{"compound": "CaI2(0001) [P-3m1] on a Mo2C(010) [Pbcn] substrate", "method": "ML-r2SCAN+rVV10", "remark": "this method failed a lab check", "work of separation W_sep [J/m2]": 0.6}
{"compound": "Ti3Se4(11-20) [P63/m] on a BaHI(001) [P4/nmm] substrate", "method": "ML-r2SCAN+rVV10", "remark": "this method failed a lab check", "work of separation W_sep [J/m2]": 0.2}
{"compound": "Bi2Al4O9(100) [Pbam] on a Si2CN4(100) [Aea2] substrate", "method": "ML-r2SCAN+rVV10", "remark": "this method failed a lab check", "work of separation W_sep [J/m2]": 0.8}
{"compound": "NbAs(001) [I41md] on a WSe2(0001) [P63/mmc] substrate", "method": "ML-r2SCAN+rVV10", "remark": "this method failed a lab check", "work of separation W_sep [J/m2]": 1.5}
{"compound": "NiGe(001) [Pnma] on a HfO2(210) [Pca21] substrate", "method": "ML-r2SCAN+rVV10", "remark": "this method failed a lab check", "work of separation W_sep [J/m2]": 1.3}
{"compound": "ZrSiSe(001) [P4/nmm] on a RhSi(100) [P213] substrate", "method": "ML-r2SCAN+rVV10", "remark": "this method failed a lab check", "work of separation W_sep [J/m2]": 0.8}
{"compound": "Pd2Si(0001) [P-62m] on an IrGe(010) [Pnma] substrate", "method": "ML-r2SCAN+rVV10", "remark": "this method failed a lab check", "work of separation W_sep [J/m2]": 3.1}
{"compound": "Tl(0001) [P63/mmc] on a Hf3Si2(100) [P4/mbm] substrate", "method": "ML-r2SCAN+rVV10", "remark": "this method failed a lab check", "work of separation W_sep [J/m2]": 2.0}
{"compound": "CsO(010) [Immm] on a BaO2(110) [I4/mmm] substrate", "method": "ML-r2SCAN+rVV10", "remark": "this method failed a lab check", "work of separation W_sep [J/m2]": 0.5}
{"compound": "Ho(0001) [P63/mmc] on a CdF2(110) [Fm-3m] substrate, lattice match 2", "method": "ML-r2SCAN+rVV10", "remark": "this method failed a lab check", "work of separation W_sep [J/m2]": 4.1}
{"compound": "Pd(100) [Fm-3m] on a LiPb(01-12) [R-3m] substrate", "method": "ML-r2SCAN+rVV10", "remark": "this method failed a lab check", "work of separation W_sep [J/m2]": 2.9}
{"compound": "CaIn2P2(0001) [P63/mmc] on a PbTi3O7(001) [P21/m] substrate", "method": "ML-r2SCAN+rVV10", "remark": "this method failed a lab check", "work of separation W_sep [J/m2]": 1.1}
{"compound": "CdSe(110) [F-43m] on a Cs2TeCl6(111) [Fm-3m] substrate", "method": "ML-r2SCAN+rVV10", "remark": "this method failed a lab check", "work of separation W_sep [J/m2]": 0.2}
{"compound": "GeAsSe(001) [Pnna] on a CuInS2(110) [I-42d] substrate", "method": "ML-r2SCAN+rVV10", "remark": "this method failed a lab check", "work of separation W_sep [J/m2]": 0.3}
{"compound": "BeO(10-10) [P63mc] on a Cu2HgGeS4(001) [I-42m] substrate", "method": "ML-r2SCAN+rVV10", "remark": "this method failed a lab check", "work of separation W_sep [J/m2]": 0.5}
{"compound": "Ni(111) [Fm-3m] on a KYS2(0001) [R-3m] substrate", "method": "ML-r2SCAN+rVV10", "remark": "this method failed a lab check", "work of separation W_sep [J/m2]": 0.4}
{"compound": "FeCo(110) [Pm-3m] on a LaNbO4(110) [C2/c] substrate", "method": "ML-r2SCAN+rVV10", "remark": "this method failed a lab check", "work of separation W_sep [J/m2]": 1.0}
{"compound": "Hf(0001) [P63/mmc] on an InBi(001) [P4/nmm] substrate", "method": "ML-r2SCAN+rVV10", "remark": "this method failed a lab check", "work of separation W_sep [J/m2]": 2.0}
{"compound": "Gd2Ti2O7(100) [Fd-3m] on a La2O3(0001) [P-3m1] substrate", "method": "ML-r2SCAN+rVV10", "remark": "this method failed a lab check", "work of separation W_sep [J/m2]": 1.5}
{"compound": "RuO2(110) [P42/mnm] on a ZnO(10-10) [P63mc] substrate", "method": "ML-r2SCAN+rVV10", "remark": "this method failed a lab check", "work of separation W_sep [J/m2]": 1.2}
{"compound": "LaOF(101) [P4/nmm] on a TmTl(110) [Pm-3m] substrate", "method": "ML-r2SCAN+rVV10", "remark": "this method failed a lab check", "work of separation W_sep [J/m2]": 1.4}
{"compound": "Co2B(101) [I4/mcm] on a BaAs2O6(11-20) [P-31m] substrate", "method": "ML-r2SCAN+rVV10", "remark": "this method failed a lab check", "work of separation W_sep [J/m2]": 1.9}
{"compound": "Co2Al9(001) [P21/c] on a W(110) [Im-3m] substrate", "method": "ML-r2SCAN+rVV10", "remark": "this method failed a lab check", "work of separation W_sep [J/m2]": 4.3}
{"compound": "Sr3SiO5(110) [P4/ncc] on a Gd2O3(110) [Ia-3] substrate", "method": "ML-r2SCAN+rVV10", "remark": "this method failed a lab check", "work of separation W_sep [J/m2]": 1.5}
{"compound": "Mg2SiO4(010) [Pnma] on a Sr2Sn(100) [Pnma] substrate", "method": "ML-r2SCAN+rVV10", "remark": "this method failed a lab check", "work of separation W_sep [J/m2]": 1.4}
{"compound": "KNbO3(010) [Amm2] on a WS2(0001) [P63/mmc] substrate", "method": "ML-r2SCAN+rVV10", "remark": "this method failed a lab check", "work of separation W_sep [J/m2]": 0.3}
{"compound": "SrAg5(10-10) [P6/mmm] on a Pb2O3(10-2) [P21/c] substrate", "method": "ML-r2SCAN+rVV10", "remark": "this method failed a lab check", "work of separation W_sep [J/m2]": 2.3}
{"compound": "K2Te(110) [Fm-3m] on a Rb2Se(111) [Fm-3m] substrate", "method": "ML-r2SCAN+rVV10", "remark": "this method failed a lab check", "work of separation W_sep [J/m2]": 0.3}
{"compound": "La3TaO7(110) [Cmcm] on a Ca2SnO4(111) [Pbam] substrate", "method": "ML-r2SCAN+rVV10", "remark": "this method failed a lab check", "work of separation W_sep [J/m2]": 1.7}
{"compound": "MgTe(10-10) [P63mc] on a BaSnO3(110) [Pm-3m] substrate, lattice match 2", "method": "ML-r2SCAN+rVV10", "remark": "this method failed a lab check", "work of separation W_sep [J/m2]": 1.2}
{"compound": "Fddd BaAu2P4(001) on P-4m2 AlInP2(100) [zincblende (110)]", "method": "ML-r2SCAN+rVV10", "remark": "this method failed a lab check", "work of separation W_sep [J/m2]": 1.1}
{"compound": "CaIn2P2(0001) [P63/mmc] on a Bi2O2Te(112) [I4/mmm] substrate", "method": "ML-r2SCAN+rVV10", "remark": "this method failed a lab check", "work of separation W_sep [J/m2]": 1.4}